WLa₆O₁₂ (space group R3̄), vacancy-mediated O self-diffusion, ion charge: -2, path: the easiest | ML-r2SCAN on a learned potential's paths | activation barrier for hopping 0.92 eV
FeGdKO₃ (space group Cmcm), interstitial K (Kᵢ) diffusion, ion charge: 3, path: the easiest | ML-r2SCAN on a learned potential's paths | activation barrier for hopping 0.28 eV
MoLaSbO₆ (space group P1̄), vacancy-mediated Sb self-diffusion, ion charge: 2, path: the easiest | ML-HSE06 on a learned potential's paths | activation barrier for hopping 1.61 eV
Os₄Mg₁₁ (space group Fm3̄m), interstitial Mg (Mgᵢ) diffusion, path: the easiest | ML-r2SCAN on a learned potential's paths | activation barrier for hopping 0.47 eV
C₁₉H₂₄N₄O₂ (space group P1), vacancy-mediated H self-diffusion, ion charge: 2, path: the easiest | ML-r2SCAN+U on a learned potential's paths | activation barrier for hopping 0.69 eV
Li2SnO3 (space group Cc), Li migration by the vacancy mechanism, charge: 1, path: the easiest | ML-HSE06 on a learned potential's paths | activation barrier for hopping 0.57 eV
MgCaB₈O₁₄ (space group Cm), vacancy-mediated Ca self-diffusion, ion charge: 2, path: the easiest | ML-HSE06 on a learned potential's paths | activation barrier for hopping 2.37 eV
Mo₅O₁₄F₂ (space group Cm), interstitial Mo (Moᵢ) diffusion, ion charge: 2, path: the easiest | ML-r2SCAN+rVV10 on a learned potential's paths | activation barrier for hopping 1.71 eV
C₁₆H₁₂AgClN₂O₄S (space group P1̄), vacancy-mediated Cl self-diffusion, ion charge: 2, path: the easiest | ML-r2SCAN on a learned potential's paths | activation barrier for hopping 1.80 eV
ZnTiO3 (space group R-3), Zn migration by the vacancy mechanism, charge: 2, path: the easiest | ML-r2SCAN on a learned potential's paths | activation barrier for hopping 0.78 eV
Ga₂BiSbO₈ (space group Cm), vacancy-mediated O self-diffusion, ion charge: -2, path: the easiest | ML-HSE06 on a learned potential's paths | activation barrier for hopping 1.09 eV
ScC₂ (space group P6/mmm), vacancy-mediated C self-diffusion, path: the easiest | ML-r2SCAN on a learned potential's paths | activation barrier for hopping 1.42 eV
lanthanum sesquiselenide (space group R3̄m), vacancy-mediated La self-diffusion, ion charge: 3, path: the easiest | ML-r2SCAN+rVV10 on a learned potential's paths | activation barrier for hopping 1.33 eV
Mo₂CrRbO₈ (space group P3̄m1), vacancy-mediated Rb self-diffusion, ion charge: 2, path: the easiest | ML-HSE06 on a learned potential's paths | activation barrier for hopping 1.50 eV
Ta₂Ba₄O₉ (space group Cc), vacancy-mediated O self-diffusion, ion charge: -2, path: the easiest | ML-HSE06 on a learned potential's paths | activation barrier for hopping 0.54 eV
ordered Mg₀.₅Hg₀.₅Te (space group Pmc2₁), vacancy-mediated Mg self-diffusion, ion charge: 2, path: the easiest | ML-r2SCAN+rVV10 on a learned potential's paths | activation barrier for hopping 0.78 eV
magnesium metavanadate (space group C2/m), vacancy-mediated Mg self-diffusion, ion charge: 2, path: the easiest | ML-r2SCAN on a learned potential's paths | activation barrier for hopping 1.00 eV
BeBa₂O₃ (space group C2/c), vacancy-mediated Be self-diffusion, ion charge: 2, path: the easiest | ML-r2SCAN on a learned potential's paths | activation barrier for hopping 2.55 eV
Pb4ZrGe3O12 (space group I4mm), Pb migration by the interstitial mechanism, charge: 2, path: the easiest | ML-HSE06 on a learned potential's paths | activation barrier for hopping 0.12 eV
InAuLaCa (space group F4̄3m), interstitial In (Inᵢ) diffusion, path: the easiest | ML-r2SCAN on a learned potential's paths | activation barrier for hopping 0.27 eV
RuB₃₁N₃₂ (space group Imm2), vacancy-mediated B self-diffusion, ion charge: 1, path: the easiest | ML-r2SCAN+rVV10 on a learned potential's paths | activation barrier for hopping 2.62 eV
GaAu₄Mg (space group Cmmm), vacancy-mediated Au self-diffusion, path: the easiest | ML-r2SCAN on a learned potential's paths | activation barrier for hopping 0.42 eV
manganese diboride (space group P6₃/mmc), interstitial B (Bᵢ) diffusion, path: the easiest | ML-r2SCAN on a learned potential's paths | activation barrier for hopping 1.01 eV
NiTa₃ (space group Pm3̄n), vacancy-mediated Ta self-diffusion, path: the easiest | ML-r2SCAN on a learned potential's paths | activation barrier for hopping 0.78 eV
Mn₃Pb₂O₈ (space group C2/m), vacancy-mediated Mn self-diffusion, ion charge: 2, path: the easiest | ML-HSE06 on a learned potential's paths | activation barrier for hopping 1.73 eV
Al₈Fe₄Ac (space group I4/mmm), vacancy-mediated Al self-diffusion, path: the easiest | ML-r2SCAN on a learned potential's paths | activation barrier for hopping 0.74 eV
MgCu₂GeSe₄ (space group I4̄2m), vacancy-mediated Cu self-diffusion, ion charge: 1, path: the easiest | ML-HSE06 on a learned potential's paths | activation barrier for hopping 0.97 eV
Mo₃C₂ (space group P4/mbm), vacancy-mediated Mo self-diffusion, path: the easiest | ML-r2SCAN on a learned potential's paths | activation barrier for hopping 2.83 eV
RaNi₂FeP₃O₁₂ (space group Imma), interstitial Ra (Raᵢ) diffusion, ion charge: 2, path: the easiest | ML-HSE06 on a learned potential's paths | activation barrier for hopping 1.12 eV
scandium monoselenide (space group Fm3̄m), interstitial Se (Seᵢ) diffusion, path: the easiest | ML-r2SCAN on a learned potential's paths | activation barrier for hopping 0.14 eV
HfBa₂O₄ (space group I4₁/acd), vacancy-mediated Ba self-diffusion, ion charge: 2, path: the easiest | ML-r2SCAN+U on a learned potential's paths | activation barrier for hopping 1.68 eV
C₆H₁₂N₂O₅S (space group P1̄), vacancy-mediated H self-diffusion, ion charge: -1, path: the easiest | ML-HSE06 on a learned potential's paths | activation barrier for hopping 0.65 eV